Neural-network predictions for possibly hypothetical materials (not first-principles results)

Calculations on a (010)-oriented NiPdW2 surface (space group Ima2) with ML-r²SCAN yield a r²SCAN adsorption energy of H of -0.8 eV.

With ML-PBEsol + SOC, we obtain for Ir2Th (space group P63/mmc) an intrinsic resistivity at 300 K of 88 μΩ·cm.